Calculated results with some random noise added

[approximate HSE06] wurtzite GaN, nearest-neighbor pair of a N_i interstitial and carbon substituting for gallium: energy of the +3/+2 transition below the conduction band bottom = 2.85 eV
[approximate HSE06] monoclinic HfO2, Sn atom occupying a Hf site next to a vacant O site: 0/-1 thermodynamic level (from VBM) = 4.73 eV